Learned estimates of DFT results for real and hypothetical materials.

When NiGe$_{2}$SiO$_{7}$ [P1, no. 1] is calculated with ML-r2SCAN meta-GGA, the average electron effective mass is 0.78 m_e.

When PuP2O6F2 [C2/m] is calculated with ML-r²SCAN+rVV10, the average electron effective mass is 13.3 m_e.

We ran ML-r²SCAN+rVV10 on K$_{2}$MgZrSe$_{4}$ [P2/m, no. 10] and found that its average electron effective mass is 0.59 m_e.

We ran ML-r²SCAN+rVV10 on TaOF$_{3}$ [R-3, no. 148] and found that its average electron effective mass is 5.2 m_e.

When KNaMg$_{2}$H$_{2}$F$_{4}$ [Cmmm, no. 65] is calculated with ML-r²SCAN+rVV10, the average electron effective mass is 0.84 m_e.

When Cs2BaCaSb2 [P-1] is calculated with ML-r²SCAN+rVV10, the average electron effective mass is 0.47 m_e.

When FeNi7OF17 [Pmm2] is calculated with ML-r²SCAN+U, the average electron effective mass is 11.7 m_e.

We ran ML-r²SCAN+rVV10 on P$_{7}$H$_{7}$BaBO$_{6}$ [C2/c, no. 15] and found that its average electron effective mass is 2.10 m_e.

We ran ML-r2SCAN meta-GGA on LiTaN$_{2}$ [I-42d, no. 122] and found that its average electron effective mass is 0.65 m_e.

When K$_{2}$TlInCl$_{4}$ [P2/m, no. 10] is calculated with ML-r²SCAN+rVV10, the average electron effective mass is 0.59 m_e.

When MgCr$_{2}$O$_{7}$ [P2$_{1}$, no. 4] is calculated with ML-r2SCAN meta-GGA, the average electron effective mass is 11.9 m_e.

When MnCr$_{2}$O$_{8}$ [C2/m, no. 12] is calculated with ML-r²SCAN+rVV10, the average electron effective mass is 2.38 m_e.

When NaCaRhBr$_{6}$ [P3m1, no. 156] is calculated with ML-r²SCAN+rVV10, the average electron effective mass is 2.34 m_e.

We ran ML-r²SCAN+rVV10 on FrRbTiSe3 [C2/m] and found that its average electron effective mass is 4.2 m_e.

We ran ML-r2SCAN meta-GGA on MgZn2Al6O12 [P-3m1] and found that its average electron effective mass is 0.40 m_e.

We ran ML-r2SCAN meta-GGA on Rb$_{3}$Tl$_{3}$PbF$_{8}$ [F-43m, no. 216] and found that its average electron effective mass is 0.83 m_e.

When RbCuBrCl [Cmcm, no. 63] is calculated with ML-r²SCAN+rVV10, the average electron effective mass is 0.36 m_e.

When N$_{22}$H$_{32}$Na$_{2}$O$_{16}$ [P-1, no. 2] is calculated with ML-r²SCAN+rVV10, the average electron effective mass is 14.4 m_e.

When K$_{3}$Rb$_{3}$H$_{18}$Rh$_{4}$ [Cmc2$_{1}$, no. 36] is calculated with ML-r2SCAN meta-GGA, the average electron effective mass is 1.14 m_e.

When Ca$_{6}$Mg$_{7}$Fe$_{2}$Ni$_{4}$Cl$_{8}$O$_{37}$ [P-1, no. 2] is calculated with ML-r²SCAN+U, the average electron effective mass is 18.4 m_e.

When Ba5Al3F19 [I4/m] is calculated with ML-r2SCAN meta-GGA, the average electron effective mass is 0.56 m_e.

When Zn$_{2}$Cd$_{5}$Hg$_{3}$Se$_{10}$ [R3m, no. 160] is calculated with ML-r²SCAN+rVV10, the average electron effective mass is 0.070 m_e.

We ran ML-r2SCAN meta-GGA on KNaMgBr2Cl2 [Pnma] and found that its average electron effective mass is 0.40 m_e.

We ran ML-r2SCAN meta-GGA on NaPb$_{2}$ClO$_{6}$ [P2$_{1}$/c, no. 14] and found that its average electron effective mass is 1.06 m_e.

When Zr$_{2}$Pd$_{2}$GaSb [I-42d, no. 122] is calculated with ML-r2SCAN meta-GGA, the average electron effective mass is 0.67 m_e.

We ran ML-r2SCAN meta-GGA on Gd2MgZrO6 [Pm] and found that its average electron effective mass is 5.4 m_e.

We ran ML-r2SCAN meta-GGA on Cs$_{4}$Na$_{2}$Hf$_{3}$F$_{18}$ [Cc, no. 9] and found that its average electron effective mass is 0.88 m_e.

When Cd$_{4}$NF$_{5}$ [C2/m, no. 12] is calculated with ML-r2SCAN meta-GGA, the average electron effective mass is 0.31 m_e.

We ran ML-r²SCAN+rVV10 on Eu$_{2}$BrCl$_{3}$ [Amm2, no. 38] and found that its average electron effective mass is 0.56 m_e.

We ran ML-r²SCAN+rVV10 on SrCa3CdO5 [R3m] and found that its average electron effective mass is 0.47 m_e.

We ran ML-r²SCAN+rVV10 on NpO$_{2}$(IO$_{3}$)$_{2}$ [P2$_{1}$/c, no. 14] and found that its average electron effective mass is 13.7 m_e.

We ran ML-r²SCAN+rVV10 on CdGaAsSe [R3m, no. 160] and found that its average electron effective mass is 0.066 m_e.